Predictions of a model fitted to DFT for real and hypothetical materials (not calculations):

According to ML-r2SCAN+rVV10 with HSE06 band edges, the point defect V_Sb in ScSb7Te12 (C2/m) (in the growth that favours it most) (remark: further charges may be stable) has a formation energy ΔE_f with the Fermi level at the center of the bandgap of -0.31 eV.
At the ML-r2SCAN level, Hf2Mg8Bi6Pd9Au16 (C2) shows a bulk elastic modulus of 107 GPa.
According to ML-r2SCAN+rVV10, Ca2ZnP2 (Cmc2_1) has a ΔH_f of -1.16 eV per atom.
According to ML-HSE06+SOC, Al0.125Ga0.875N/In0.125Al0.75Ga0.125N on GaN(0001) (remark: this method failed a lab check) has a barrier height for electrons going from the first layer to the second layer of 0.34 eV.